Estimates for ideal, clean interfaces

According to ML-estimated r2SCAN+rVV10, Fm-3m Rh(100) on P213 PtAl(110) has a work of separation W_sep of 4.2 J/m².
According to ML-estimated r2SCAN+rVV10, Sn(100) on top of KCl(110) (remark: this method failed a lab check: a work of adhesion's change between two substrates) has a work of separation W_sep of 0.3 J/m².
At the ML-estimated r2SCAN+rVV10 level, TaN(100) [Fm-3m]/CuAu3(100) [Pm-3m] shows a work of separation W_sep of 2.3 J/m².
According to ML-estimated r2SCAN+rVV10, Al3Sc(111) on top of HfSiO4(101) (remark: this method failed a lab check: a work of adhesion's change between two substrates) has a work of separation W_sep of 1.5 J/m².
At the ML-estimated r2SCAN+rVV10 level, CaAl4O7(100) [C2/c]/La2O3(0001) [P-3m1] shows a work of separation W_sep of 1.3 J/m².
At the ML-estimated r2SCAN+rVV10 level, Bi2Se3(0001) [R-3m]/KYS2(0001) [R-3m] shows a work of separation W_sep of 0.3 J/m².
According to ML-estimated r2SCAN+rVV10, Ta(100) [Im-3m]/Pt2Ge(10-11) [P-62m] has a work of separation W_sep of 5.4 J/m².
At the ML-estimated r2SCAN+rVV10 level, MgB2(0001) [P6/mmm]/YB12(100) [Fm-3m] shows a work of separation W_sep of 4.1 J/m².